Estimates only: a machine-learned model predicted what each named method would give, and no value below is a calculation or measurement. Some random noise has been added.

ML-HSE06 defect-defect binding energy for a single C interstitial paired with Re at a site normally held by Cd at nearest-neighbour distance in CdTe (remark: all defects neutral): about 3.94 eV.
The ML-r2SCAN data give the bulk-to-interface segregation energy for the Bi_Ge substitutional defect at an interface site in the Be/Ge(110) stack (remark: an idealized interface) as -0.5 eV.
This section concerns an overlayer of TiN(001) on NiGe(210) (MnP structure) with 0.42 ML of Cl at the buried interface (remark: this method has passed no lab check, and failed one on pairs that react), whose work of separation in ML-r2SCAN+rVV10 is about 1.1 J/m2.
For a single Mg2In2V defect in Ge (Fd-3m), the total complex binding energy (summed formation energies of the neutral constituents minus that of the neutral cluster) at the ML-HSE06 level of theory is 4.4 eV.
[ML-HSE06] The pair binding strength (energy by which the neutral pair lies below its separate neutral constituents) for H at an interstitial site with interstitial Cr as its nearest neighbour in ZnSe (F-43m) is 2.3 eV.
With exchange and correlation described by ML-HSE06, the pairing energy (isolated neutral defects minus neutral pair, positive if bound) for interstitial Nb immediately neighbouring interstitial Pd in SiGe, ordered as zinc blende (the real alloy is random) is about 0.9 eV.
Turning to the interface between Ni(111) and β-silicon nitride-type Si3N4(0001) containing 8.0 atoms/nm² of O (remark: this method failed its lab check), the ML-r2SCAN+rVV10 relaxed separation work amounts to 1.99 J/m2.
The overall binding energy that ML-HSE06 assigns to a vacancy decorated with two Sb and two Sn on adjacent substitutional sites in Ge (Fd-3m) (remark: all defects neutral) is about 4.1 eV.
The table lists the ML-r2SCAN+rVV10 work of separation for the Pd(001)/lithiophosphate-type Li3PO4(010) junction incorporating B at a coverage of 1/4 ML (remark: this method failed a lab check: a work of adhesion's change between two substrates) as 0.9 J/m2.
The value we adopt for the ML-r2SCAN dopant segregation energy (best interface site relative to the semiconductor interior, negative if the interface is preferred) of an interstitial Mn atom in the interfacial region of amorphous TaYO4/Si(001) (remark: an idealized interface; a learned potential made the glass) is 0.3 eV.
With the ML-r2SCAN functional, the segregation energy (negative when the best interface site is more stable than a site inside the semiconductor) for interstitial Ru located at the Si(111)/Al boundary (remark: an idealized interface) works out to -3.3 eV.
In the ML-HSE06 description of the Au_Si substitutional defect adjacent to the Nb_Ge substitutional defect in SiGe, the complex binding energy (sum of the two neutral formation energies minus that of the neutral pair) is 1.5 eV.
Evaluating the work of separation (relaxed separated slabs minus the joined interface, per unit area, with the impurity on its preferred side) for the Ti(0001)-on-Ga-ended Ti2GaC(0001) (211 MAX structure) interface carrying B at an areal density of 5.3 nm^-2 (remark: not checked against measurements) with ML-r2SCAN gives about 3.2 J/m2.
For the Bi_N substitutional defect in the first coordination shell of Ag substituting for B in bulk hexagonal BN, we find the ML-HSE06 pairing energy (isolated neutral defects minus neutral pair, positive if bound) to be 5.1 eV.
